Machine-learning estimates for known or invented materials:

Al₃Hg₄MgCa₂ (space group P-4m2) | ML-r2SCAN | absorption of a small sphere in water (400 to 700 nm) 15.4 μm²/μm³
Pd₂Ni₃Y (space group P6/mmm) | ML-r2SCAN | interband ε2 (1 eV) 41.0
CuTl₂KO₂ (space group I4mm) | ML-r2SCAN | widest phonon gap 124 cm-1
ZnRhLiSi (space group F-43m) | ML-r2SCAN | density 6.76 g/cm³
Zr₂CoAg₂F₁₄ (space group C2/m) | ML-r²SCAN and HSE06 | electronic polarisability 27.3 Å³ per formula unit
SrBa₂TeO₆ (space group R-3), Ca_Sr defect, Δμ at the growth limit of lowest defect ΔHf | ML-r²SCAN with HSE06 band edges (remark: further charges may be stable) | formation energy with Fermi level at valence band top (charge +1) -0.84 eV
AgPdLa₄ (space group C2) | ML-r2SCAN | permittivity at 633 nm (ε1) -11.1
IrFe₂Sr₄O₈ (space group C2/c) | ML-r2SCAN | hole Frohlich coupling 3.8
BeCoFe₃Ta₂Si (space group R3m) | ML-r2SCAN | permittivity at 633 nm (ε2) 22.0
In₄ZnAs₄S (space group R3m) | ML-r²SCAN+rVV10 | estimated least direct gap 0.18 eV
InZnCu₂Sc (space group P3m1) | ML-r2SCAN | states at Fermi level 0.341 per eV per atom
AgAu5Sn (space group P4/mmm) | ML-r2SCAN | interband ε2 (5 eV) 4.54
ordered Al₂GaMg₀.₅Zn₀.₅ (space group R-3m) | ML-r2SCAN | reflectance (550 nm) 84.7 %
YMo3PPd3W3 (space group R-3m) | ML-r2SCAN | interband ε2 (2 eV) 31.0
Mn2Al2Co2Ni3Pd3 (space group Pc) | ML-r2SCAN | lowest plasma frequency 4.27 eV
Sn₄Rh₃CoSr₂ (space group P-4m2) | ML-r2SCAN | density 7.62 g/cm³